Values estimated by a neural network for possibly hypothetical materials (not simulated directly).

amorphous 83GeO₂-17SrO (mol%)
functional: ML-r²SCAN+rVV10
remark: a learned potential made the glass
formation energy: -1.97 eV/atom

amorphous Si₄₂Sb₁₀Se₄₈
functional: ML-r²SCAN+rVV10
remark: a learned potential made the glass
formation energy: -0.20 eV/atom

amorphous 68ZrO₂-32SiO₂ (mol%)
functional: ML-r²SCAN+rVV10
remark: a learned potential made the glass
formation energy: -3.41 eV/atom

amorphous Si84La16 oxynitride with 62% N
functional: ML-r²SCAN+rVV10
remark: a learned potential made the glass
formation energy: -1.88 eV/atom

amorphous 47.1B₂O₃-33.8MgO-19.1SiO₂ (mol%)
functional: ML-r²SCAN+rVV10
remark: a learned potential made the glass
formation energy: -2.68 eV/atom

amorphous In26Ge13Se61
functional: ML-r²SCAN+rVV10
remark: a learned potential made the glass
formation energy: -0.44 eV/atom

amorphous 63.9TiO₂-29.3La₂O₃-6.8Nb₂O₅ (mol%)
functional: ML-r²SCAN+rVV10
remark: a learned potential made the glass
formation energy: -3.54 eV/atom

amorphous Co59Fe17B15Ta9
functional: ML-r²SCAN
remark: a learned potential made the glass
formation energy: 0.01 eV/atom

amorphous Si59N21C11H9 at 2.392 g/cm³
functional: ML-r²SCAN+rVV10
remark: a learned potential made the glass
formation energy: -0.20 eV/atom

amorphous Co46Zr23Ta13Mo18
functional: ML-r²SCAN
remark: a learned potential made the glass
formation energy: 0.06 eV/atom

amorphous Si₀.₆₁Al₀.₃₉O₁.₆₂₂N₀.₁₂₂
functional: ML-r²SCAN+rVV10
remark: a learned potential made the glass
formation energy: -2.86 eV/atom

amorphous 43Sc₂O₃-30Al₂O₃-27La₂O₃ (mol%)
functional: ML-r²SCAN+rVV10
remark: a learned potential made the glass
formation energy: -3.63 eV/atom

amorphous Co₃₄Fe₄₅Ti₁₀Nb₁₁
functional: ML-r²SCAN
remark: a learned potential made the glass
formation energy: 0.04 eV/atom

amorphous Zn35Ti31Ge27Ga7 oxide
functional: ML-r²SCAN+rVV10
remark: a learned potential made the glass
formation energy: -2.25 eV/atom

amorphous Al53Hf23Y13Si11 oxynitride with 50% N
functional: ML-r²SCAN+rVV10
remark: a learned potential made the glass
formation energy: -2.38 eV/atom

amorphous Si₁₂C₇₂N₁₆ (2.820 g/cc)
functional: ML-r²SCAN+rVV10
remark: a learned potential made the glass
formation energy: 0.26 eV/atom

amorphous Si70Zr18Al7Ca5 oxynitride with 28% N
functional: ML-r²SCAN+rVV10
remark: a learned potential made the glass
formation energy: -2.52 eV/atom

amorphous 38.9In₂O₃-27.8ZnO-27.8SnO₂-5.6GeO₂ (mol%)
functional: ML-r²SCAN+rVV10
remark: a learned potential made the glass
formation energy: -1.74 eV/atom

amorphous Zr₀.₆₃La₀.₃₇O₀.₇₂₆N₀.₇₂₆
functional: ML-r²SCAN+rVV10
remark: a learned potential made the glass
formation energy: -2.64 eV/atom

amorphous Si₀.₃₇Al₀.₃₆Ta₀.₂₇O₁.₁₂₄N₀.₅₅₄
functional: ML-r²SCAN+rVV10
remark: a learned potential made the glass
formation energy: -2.38 eV/atom

amorphous Ni₅₂N₂₂Al₁₇B₉
functional: ML-r²SCAN
remark: a learned potential made the glass
formation energy: -0.25 eV/atom

amorphous Co57Ti22La21 oxide
functional: ML-r²SCAN+rVV10
remark: a learned potential made the glass
formation energy: -2.64 eV/atom

amorphous 70.1ZnO-26.8GeO₂-3.1Ga₂O₃ (mol%)
functional: ML-r²SCAN+rVV10
remark: a learned potential made the glass
formation energy: -1.66 eV/atom

amorphous B81Ca19
functional: ML-r²SCAN
remark: a learned potential made the glass
formation energy: -0.26 eV/atom

amorphous As₂₆Se₂₀S₅₄
functional: ML-r²SCAN+rVV10
remark: a learned potential made the glass
formation energy: 0.00 eV/atom

amorphous As61Se39
functional: ML-r²SCAN+rVV10
remark: a learned potential made the glass
formation energy: 0.03 eV/atom

amorphous In₂₂Ga₂₄P₁₁Te₄₃
functional: ML-r²SCAN+rVV10
remark: a learned potential made the glass
formation energy: -0.27 eV/atom

amorphous 37.6SiO₂-27.6ZnO-24.3SnO₂-10.5In₂O₃ (mol%)
functional: ML-r²SCAN+rVV10
remark: a learned potential made the glass
formation energy: -2.16 eV/atom

amorphous 42.9La₂O₃-28.6ZrO₂-24.3WO₃-4.3ZnO (mol%)
functional: ML-r²SCAN+rVV10
remark: a learned potential made the glass
formation energy: -3.41 eV/atom

amorphous Ge67As9Sb7Se17
functional: ML-r²SCAN+rVV10
remark: a learned potential made the glass
formation energy: 0.09 eV/atom

amorphous Si₂₂As₂₃Se₃₅Te₂₀
functional: ML-r²SCAN+rVV10
remark: a learned potential made the glass
formation energy: -0.15 eV/atom

amorphous B58N42 at 2.899 g/cm³
functional: ML-r²SCAN+rVV10
remark: a learned potential made the glass
formation energy: -0.70 eV/atom